Machine-learning estimates for known or invented materials (not simulated directly):

| Compound | Space group | Method | Remark | Result |
|---|---|---|---|---|
| MnSrO₂ | #59 | ML-r²SCAN+U | - | incompressibility 113 GPa |
| Zr2PdZn16 | R3m | ML-r²SCAN | - | predicted band gap 0.00 eV |
| CsB₄O₆ | #148 | ML-r²SCANh | without LO-TO splitting | highest phonon wavenumber at q = 0 (without LO–TO splitting) 1582 cm-1 |
| In₃Po₂Te₆Os | #150 | ML-r²SCAN+rVV10 | - | predicted band gap 0.03 eV |